formula & symmetry & theory & result \\
\hline
Cr$_5$Si$_2$O$_{12}$ & F-43m & ML-r2SCAN+U & maximum local spin magnetic moment μ$_{spin}$ within a sphere 2.48 Bohr magnetons \\
Cu$_2$Au$_4$AlSb & R-3m & ML-r2SCAN & 700–1350 nm absorption cross section per volume of a sphere in water in the small-particle limit 2.83 μm²/μm³ \\